Surrogate-model predictions for materials that may not exist (not simulated directly).

| Crystal | Space group | Case | Functional | Remark | Result |
|---|---|---|---|---|---|
| Pt | Fm-3m | dilute V solute | ML-r²SCAN | - | solution energy relative to the elemental solute -2.6 eV |
| ordered Ga$_{0.5}$Al$_{0.5}$Sb | R3m, rhombohedral | $\mathrm{Zn_{Ga}}$ defect | ML-r²SCAN+rVV10 with HSE06 band edges | further charges may be stable | acceptor level (0/1-) above E$_v$ 0.0 eV |
| SrMg$_3$HfN$_4$ | I4$_1$/a, tetragonal | $\mathrm{Li_{Sr}}$ defect | ML-DD-RSH-CAM | further charges may be stable | acceptor level (0/1-) above E$_v$ 0.9 eV |
| NdAc3Zn4O10 | P1 | (001) surface | ML-r²SCAN | - | γ$_{surf}$ 1.1 J/m^2 |
| KNbO$_3$/SrZrO$_3$ heterojunction on PbHfO$_3$(001) | - | - | an ML model of a dielectric-dependent hybrid + SOC | this method failed a lab check | CBM of SrZrO$_3$ relative to KNbO$_3$ 2.5 eV |
| I-42m Zr3GeO8(101) on Fm-3m CaSe(100) | - | - | ML-r²SCAN+rVV10 | this method failed a lab check | work of separation 1.1 J/m^2 |
| RbMgBO3 | P21/c | (001) surface | ML-r²SCAN | - | ionization potential 4.2 eV |
| melt-quenched amorphous GeSbTeSe (atomic ratio Ge:Sb:Te:Se = 38:20:32:10) | - | - | ML-r²SCAN | a learned potential made the glass | static relative permittivity 33 |